Compound; Symmetry; Theory; Result
ZrAgAuZn; F-43m; ML-r²SCAN; plasma frequency 4.37 eV
film of CuAu(101) on ThO2(110); -; ML-r2SCAN+rVV10 with HSE06 band edges; electron barrier 3.58 eV